Throughout this document, values are a machine-learned model's estimates of what the named functional would produce, not calculations or measurements. Some random noise has been added.

What does ML-predicted HSE06 give for the neutral-state binding energy of W at a site normally held by Si as a nearest neighbour of Bi occupying one Si site in SiGe, ordered as zinc blende (the real alloy is random)? about 1.5 eV.
This section concerns Cu at an interstitial site directly beside the F-on-Si substitution in Si, whose binding energy (separated minus paired, all defects neutral) in ML-predicted HSE06 is about 2.5 eV.
For the N_Ge substitutional defect adjacent to Ca substituting for Ge in germanium, the association energy (energy released on pairing, with all species neutral) expected from ML-predicted HSE06 is 2.8 eV.
Our ML-predicted HSE06 estimate of the defect binding energy (pair and separate parts all uncharged, positive means bound) for the 1NN complex of a single Sc atom replacing Si with a single Ni interstitial in silicon is 2.0 eV.
The short answer is that the ML-predicted HSE06 complex binding energy (sum of the two neutral formation energies minus that of the neutral pair) for substitutional Nb adjacent to substitutional Y on the Si site in Si (Fd-3m) is about 3.7 eV.
In the ML-predicted HSE06 description of N at an interstitial site and the S_Si substitutional defect side by side in SiGe (F-43m), the complex binding energy (sum of the two neutral formation energies minus that of the neutral pair) is 1.1 eV.
The cumulative binding energy for a single Zn2Ga2V defect in germanium (remark: all defects neutral), according to ML-predicted HSE06, is 3.0 eV.
